Rough figures, taken from calculations and perturbed at random.

In this work, the energy change on moving the impurity from the interior of GaAs to the interior of In0.25Ga0.75As for O replacing As at the interface between In0.25Ga0.75As and the GaAs(001) substrate (impurity sheet density 1.56×10¹⁴ cm⁻²) at the approximate r²SCAN level is -0.47 eV.
If you need the work of separation W_sep for NbRh3(100) on top of cobalt monogermanide (001), approximate r²SCAN+rVV10 gives about 4.31 J m⁻².
The pairing energy (Vac_La′′′ + Vac_O× ⇌ (Vac_La–Vac_O)′′′, positive if bound) for a lanthanum–oxygen divacancy (Vac_La–Vac_O) in rhombohedral lanthanum aluminium oxide (R-3c), according to approximate PBE0, is 0.06 eV.
This section concerns zinc diselenide (100)/silicon carbide (100) [F-43m], whose barrier height for electrons going from SiC to ZnSe2 in approximate r²SCAN+rVV10 with HSE06 band edges is 1.96 eV.
The value we adopt for the approximate HSE pairing energy (p-type limit, E_F = E_v, positive if bound) of the Cd–S complex (Cd_Ga–S_N) in hexagonal gallium mononitride is about -0.08 eV.
Entry for a nickel germanide contact to aluminum phosphide (110) (remark: this method failed a lab check: a barrier's change between two contacts on one III–V crystal; this method failed a lab check: a barrier's change between two nitrides or other such compounds on Si or Ge): approximate r²SCAN with HSE06 band edges n-type barrier height = 0.71 eV.
As for P3121 Se(10-10) on I-4 BPO4(100), the barrier height for electrons going from BPO4 to Se with approximate r²SCAN+rVV10 with HSE06 band edges comes out at about -1.57 eV.
Evaluating the segregation energy E_seg from the AlAs interior for manganese substituted for aluminum or gallium at the interface between AlAs and the GaAs(001) substrate (impurity sheet density 1.56×10¹⁴ cm⁻²) with approximate HSE gives -0.09 eV.
The entry for Fe migration by the vacancy mechanism in GaN (P63mc, wurtzite, on Ga's site, paired with a vacancy of Ga, charge -3, unpaired electrons: 5) records the approximate r²SCAN 2D migration barrier in the (0 0 1) plane as about 2.24 eV.
Checked the approximate HSE06 (VASP, on a learned potential's structure, coarse mesh) grain boundary segregation energy per defect for a Σ5(310) grain boundary in Cu with O in hole 1 and O in hole 2 and O in hole 3 and got about -1.1 eV.
The predicted n-SBH change for Sn for Si in plane 5 (site 1, with 4 Si as neighbours) at a contact of amorphous Mo0.33Si0.67 on Si, sample 3, using approximate r²SCAN (VASP, relaxed, k points: 4, spin orbit: False), is 0.0 eV.
[approximate r²SCAN] The E(impurity at interface) − E(impurity in bulk Si) for thallium occupying Ge or Si lattice sites at the interface of Si0.5Ge0.5 on (001)-oriented silicon (impurity sheet density 0.84×10¹⁴ cm⁻²) (remark: the alloy is an ordered stand-in) is -0.26 eV.
Using approximate r²SCAN+rVV10 with HSE06 band edges, we find that the barrier height for electrons going from WS2 to BiOI for a vertical bismuth oxyiodide/tungsten disulfide heterostructure of monolayers is about -0.58 eV.
